Learned estimates of DFT results for possibly hypothetical materials (not simulated directly):

When Mg3BaSi4O12 (Pnma) is calculated with ML-r2SCAN meta-GGA, the static dielectric constant is 7.7.

When Eu2O2S (P-3m1) (at 300 K) is calculated with ML-r2SCAN meta-GGA, the isotopically pure lattice thermal conductivity is 13.4 W m-1 K-1.

When the Rh(111)/1L MoSi2N4 contact is calculated with ML-r2SCAN+rVV10 with HSE06 band edges (remark: this method failed a lab check), the Schottky barrier height for electrons is 0.72 eV.

When the interface of Ga0.8125In0.1875N with AlN on a (0001) GaN substrate is calculated with ML-HSE06 + spin-orbit coupling (remark: this method failed a lab check), the conduction band offset ΔE_c (positive if lower in In0.1875Ga0.8125N) is 1.72 eV.

We ran ML-r2SCAN+rVV10 with HSE06 band edges on BaSnF6(10-10) grown on MgPdF6(21-3-2) and found that its valence band offset ΔE_v (positive if lower in MgPdF6) is -0.73 eV.

We ran ML-r2SCAN meta-GGA on the (20-1) surface of La8Au2C (C2/m) and found that its surface energy per unit area is 0.72 J/m².

We ran ML-r2SCAN+rVV10 with HSE06 band edges on monolayer InSe on Ru(11-20) (remark: this method failed a lab check) and found that its Schottky barrier height for electrons is 1.03 eV.

We ran ML-r2SCAN+rVV10 on SbRh3Bi12 (Cmc21) and found that its predicted E_gap is 0.00 eV.

When PtTaTe (P4/nmm) is calculated with ML-GGA-PBEsol, the modulus of rigidity is 28.6 GPa.

When the (113) surface plane of YbLa2Au2AgO6 (C2/m) is calculated with ML-r2SCAN meta-GGA, the ionisation energy is 4.80 eV.

We ran ML-r2SCAN meta-GGA on Au15AgCu5In3Zn4 (P-3m1) and found that its plasma frequency ω_p is 6.94 eV.

When PdTa4Hf2N (R-3m) is calculated with ML-r2SCAN meta-GGA, the plasma frequency ω_p is 3.19 eV.

We ran ML-r2SCAN+rVV10 on MgIn2Se2Te2 (R-3m) (remark: without LO-TO splitting) and found that its highest optical phonon frequency at Γ is 277 cm⁻¹.

We ran ML-r2SCAN meta-GGA on In8TmGd7O24 (Cm) and found that its bulk modulus is 163 GPa.

We ran ML-r2SCAN meta-GGA on TiY3O7 (Cmcm) and found that its static dielectric constant is 38.3.

When Au in Cu at 700 K is calculated with ML-r2SCAN meta-GGA, the ΔG_seg (bulk → GB) is -0.32 eV.

We ran ML-r2SCAN meta-GGA on PtZrLi4O6 (Fddd) and found that its m_e* is 1.64 m₀.

When Ir(111) on B-ended AlB2(10−14) (aluminium diboride structure) is calculated with ML-r2SCAN+rVV10 (remark: this method failed a lab check), the work of interfacial separation per unit area is 4.07 J/m².

When V2NiO6 (C2/c) (at 300 K) is calculated with ML-r2SCAN+U, the isotopically pure lattice thermal conductivity is 3.05 W m-1 K-1.

We ran ML-r2SCAN meta-GGA on the (001) surface plane of Pb8Mn11 (Pnma) and found that its vacuum work function is 4.01 eV.

When AuSi2As4 (I-42m) is calculated with ML-PBEsol + spin-orbit coupling, the electron-phonon resistivity at 300 K is 60 μΩ-cm.

We ran ML-r2SCAN meta-GGA on Sn2Pb2Rb (I4/mmm) and found that its enthalpy of formation is -0.14 eV atom⁻¹.

We ran ML-r2SCAN meta-GGA on the (103) surface plane of Pd5Si3 (P4/mmm) and found that its surface energy per unit area is 1.13 J/m².

When amorphous 79.5SiO2–20.5Bi2O3 (mol%) is calculated with ML-r2SCAN+rVV10 (remark: a learned potential made the glass), the Young's modulus E is 55 GPa.